Estimated by a model fitted to DFT

{"compound": "Co2FeAl (111) with a Gd2BiO2 (101) overlayer", "method": "surrogate r2SCAN+rVV10", "ideal work of separation (W_sep) [J m⁻²]": 2.5}
{"compound": "HgPo (100) with an Os (10-10) overlayer", "method": "surrogate r2SCAN+rVV10", "ideal work of separation (W_sep) [J m⁻²]": 2.4}
{"compound": "Pnma CoB(110) on Fm-3m Al(100)", "method": "surrogate r2SCAN+rVV10", "ideal work of separation (W_sep) [J m⁻²]": 3.6}
{"compound": "NdB6 (111) with a Cu3Au (111) overlayer", "method": "surrogate r2SCAN+rVV10", "ideal work of separation (W_sep) [J m⁻²]": 1.9}
{"compound": "Cu2CdSiSe4 (010) with a KLuS2 (0001) overlayer", "method": "surrogate r2SCAN+rVV10", "ideal work of separation (W_sep) [J m⁻²]": 0.4}
{"compound": "BaS (100) with a SnF4 (001) overlayer", "method": "surrogate r2SCAN+rVV10", "ideal work of separation (W_sep) [J m⁻²]": 0.4}
{"compound": "MgSiAs2 (110) with an Ir (111) overlayer", "method": "surrogate r2SCAN+rVV10", "remark": "this method failed a lab check: work of separation", "ideal work of separation (W_sep) [J m⁻²]": 2.9}
{"compound": "P21212 Pd7Se4(110) on P63/mmc WS2(0001)", "method": "surrogate r2SCAN+rVV10", "remark": "this method failed a lab check: work of separation", "ideal work of separation (W_sep) [J m⁻²]": 0.6}
{"compound": "Pm-3n W(110) on P63/mmc MnSb(10-10)", "method": "surrogate r2SCAN+rVV10", "ideal work of separation (W_sep) [J m⁻²]": 3.3}
{"compound": "YB-ended aluminium diboride-type YB2 (11−21) covered by Hf (0001)", "method": "surrogate r2SCAN+rVV10", "remark": "this method has passed no lab check, and failed one on pairs that react", "separation work [J m⁻²]": 3.7}
{"compound": "ruthenium diboride-type RuB2 (110) covered by K (110)", "method": "surrogate r2SCAN+rVV10", "remark": "this method has passed no lab check, and failed one on pairs that react", "separation work [J m⁻²]": 1.3}
{"compound": "P4/mmm MnPt(101) on P-3m1 Ta2C(0001)", "method": "surrogate r2SCAN+rVV10", "ideal work of separation (W_sep) [J m⁻²]": 4.7}
{"compound": "TiPtGe (100) with a PdAs2 (110) overlayer", "method": "surrogate r2SCAN+rVV10", "remark": "this method failed a lab check: work of separation", "ideal work of separation (W_sep) [J m⁻²]": 2.2}
{"compound": "Na3As (0001) with a Rb2CaH4 (001) overlayer", "method": "surrogate r2SCAN+rVV10", "ideal work of separation (W_sep) [J m⁻²]": 0.4}
{"compound": "Ti3Al (0001) with a B13C2 (01-12) overlayer", "method": "surrogate r2SCAN+rVV10", "ideal work of separation (W_sep) [J m⁻²]": 5.4}
{"compound": "NbTe4 (100) with a Ni3S2 (01-12) overlayer", "method": "surrogate r2SCAN+rVV10", "ideal work of separation (W_sep) [J m⁻²]": 1.3}
{"compound": "CuGaO2 (01-12) with a TaB2 (10-11) overlayer", "method": "surrogate r2SCAN+rVV10", "remark": "this method failed a lab check: work of separation", "ideal work of separation (W_sep) [J m⁻²]": 1.2}
{"compound": "V3Si (100) with a ZrB12 (100) overlayer", "method": "surrogate r2SCAN+rVV10", "ideal work of separation (W_sep) [J m⁻²]": 4.4}
{"compound": "CsICl2 (10-11) with an AlB2 (10-12) overlayer", "method": "surrogate r2SCAN+rVV10", "remark": "this method failed a lab check: work of separation", "ideal work of separation (W_sep) [J m⁻²]": 1.5}
{"compound": "CuInS2 (101) with a MgSb2O6 (101) overlayer", "method": "surrogate r2SCAN+rVV10", "ideal work of separation (W_sep) [J m⁻²]": 0.8}
{"compound": "RbH (100) with a ScPt (110) overlayer", "method": "surrogate r2SCAN+rVV10", "remark": "this method failed a lab check: work of separation", "ideal work of separation (W_sep) [J m⁻²]": 0.7}
{"compound": "Nb3Sn (110) with a NbAs (001) overlayer", "method": "surrogate r2SCAN+rVV10", "ideal work of separation (W_sep) [J m⁻²]": 4.7}
{"compound": "Ti2C (100) with a NdMg2 (100) overlayer", "method": "surrogate r2SCAN+rVV10", "ideal work of separation (W_sep) [J m⁻²]": 2.3}
{"compound": "NiSb (10-11) with a Co2Si (001) overlayer", "method": "surrogate r2SCAN+rVV10", "ideal work of separation (W_sep) [J m⁻²]": 3.1}
{"compound": "Al5C3N (0001) with a cubic GaN (111)B overlayer", "method": "surrogate r2SCAN+rVV10", "ideal work of separation (W_sep) [J m⁻²]": 2.2}
{"compound": "La4Ti3O12 (0001) with a Be2C (111) overlayer", "method": "surrogate r2SCAN+rVV10", "ideal work of separation (W_sep) [J m⁻²]": 1.7}
{"compound": "Bi2MgO6 (110) with a NaH (100) overlayer", "method": "surrogate r2SCAN+rVV10", "ideal work of separation (W_sep) [J m⁻²]": 3.5}
{"compound": "AlF3 (10-11) with a LiTl (111) overlayer", "method": "surrogate r2SCAN+rVV10", "remark": "this method failed a lab check: work of separation", "ideal work of separation (W_sep) [J m⁻²]": 1.1}
{"compound": "TmIn3 (100) with a TbHg (100) overlayer", "method": "surrogate r2SCAN+rVV10", "ideal work of separation (W_sep) [J m⁻²]": 2.4}
{"compound": "Be (10-11) with an Ir2P (110) overlayer", "method": "surrogate r2SCAN+rVV10", "ideal work of separation (W_sep) [J m⁻²]": 4.1}
{"compound": "rhombohedral trifluoride-type AlF3 (11−20) covered by Ir (111)", "method": "surrogate r2SCAN+rVV10", "remark": "this method failed a lab check: a work of adhesion's change between two substrates", "separation work [J m⁻²]": 0.3}
{"compound": "TiSi2 (001) (Cmcm) with an IrSi (011) overlayer", "method": "surrogate r2SCAN+rVV10", "ideal work of separation (W_sep) [J m⁻²]": 2.7}